About these data: all values are estimated by a machine-learned model of the named method and are neither calculated nor measured. Some random noise has been added.

ML-estimated DFT-r2SCAN predicts the segregation energy (energy change on moving the dopant from inside the semiconductor to its most stable interface site) for the indium (body-centred tetragonal)/SiGe(001) heterointerface hosting Zn at a site normally held by Si (remark: an idealized interface) to be -0.29 eV.
Turning to Si-terminated titanium silicon carbide (0001) covered first with N at a dose of 1.1e15 cm^-2 and then with tin(100) (remark: not checked against measurements), the ML-estimated DFT-r2SCAN relaxed work of separation (cost per unit area of detaching the film, with the impurity on the more favourable face) amounts to 0.1 J m⁻².
Q: What is the ML-estimated DFT-HSE06 binding energy (positive if they attract) (between neutral defects) for the Sb–Si complex (Sb_{N}–Si_{N}) in alpha-gallium mononitride? A: about 1.3 eV.
Within ML-estimated DFT-r2SCAN, the segregation energy (energy change on moving the dopant from inside the semiconductor to its most stable interface site) for interstitial Mn at the interface of silicon(001) with an overlayer of HfRu (relaxed from COD 1538250) (remark: an idealized interface) comes to -1.88 eV.
Note that the ML-estimated DFT-r2SCAN relaxed separation energy per unit area for an interface holding B at 0.94 monolayer coverage between tungsten(110) and dinickel silicide (210) (remark: not checked against measurements) is 3.2 J m⁻².
As for a monovacancy with one Te and two Mg substituted in its first shell in diamond cubic silicon (Fd3̄m), the full dissociation energy (cost of separating the cluster into a vacancy and individual dopants, all neutral) with ML-estimated DFT-HSE06 comes out at 7.0 eV.
We report the ML-estimated DFT-r2SCAN relaxed work of separation (cost per unit area of detaching the film, with the impurity on the more favourable face) for the thallium(0001)/lithium metasilicate (100) junction incorporating P at a coverage of 1.44 ML (remark: not checked against measurements) as 0.0 J m⁻².
If you need the binding energy E<sub>b</sub> (neutral pair from neutral constituents, positive = bound) for a hafnium–phosphorus defect pair (Hf<sub>Si</sub>–P<sub>O</sub>) in alpha-quartz silica (P3<sub>2</sub>21, #154), ML-estimated DFT-HSE06 gives -0.4 eV.
Estimated relaxed separation energy per unit area for the nickel(111)/yttrium oxide (110) interface after the addition of H at a dose of 3.8e14 cm^-2 (remark: not checked against measurements) (ML-estimated DFT-r2SCAN): 1.1 J m⁻².
Here the E<sub>bind</sub> (neutral defects, isolated defects minus complex) for the nickel–barium complex (Ni<sub>Ge</sub>–Ba<sub>Si</sub>) in zinc-blende SiGe (alloy in an ordered configuration) is given by ML-estimated DFT-HSE06 as 1.8 eV.
We consider a S substitutional on O adjacent to the Cu vacancy in cubic Cu2O (Pn-3m), for which the ML-estimated DFT-HSE06 E_bind (neutral pair from neutral constituents, energy released on pairing) is about 0.9 eV.
Our ML-estimated DFT-r2SCAN estimate of the interface segregation energy (lowest-energy interface site minus semiconductor bulk site) for an interface between antimony and silicon(111) containing a substitutional Sb atom (remark: an idealized interface) is -1.1 eV.
Modelling rhodium(111)/lithium fluoride (110) with 7.7 atoms/nm² of O between film and substrate (remark: not checked against measurements) with ML-estimated DFT-r2SCAN, one finds that the work of separation (relaxed separated slabs minus the joined interface, per unit area, with the impurity on its preferred side) is about 0.4 J m⁻².
The predicted pair binding energy (neutral pair from neutral constituents, energy released on pairing) for a defect pair of Si-site Cr and Si-site Ba in zinc blende Si0.5Ge0.5 (an ordered alloy), using ML-estimated DFT-HSE06, is 0.92 eV.
When Sb occupying one Si site in the interfacial region of Zr0.9Al0.1O1.95/silicon(001) (remark: an idealized interface; a learned potential made the glass) is treated with ML-estimated DFT-r2SCAN, the minimum segregation energy (interface minus semiconductor interior, at the most favourable site) is -0.26 eV.
Question: For the bismuth(0001)/corundum-structured alumina(0001) interface with an amount of Ti equivalent to 0.43 ML (remark: not checked against measurements), what is the interfacial work of separation in ML-estimated DFT-r2SCAN? Answer: about 0.9 J m⁻².
